ML-HSE predicts that monoclinic C6H4F2N2O (space group #15) has an estimated band gap of 4.23 eV.